Estimated by a model fitted to DFT

ML-HSE06 predicts that Lu on Si's site next to interstitial Cl in diamond cubic Si has a binding energy, neutral complex from neutral partners of 1.67 eV.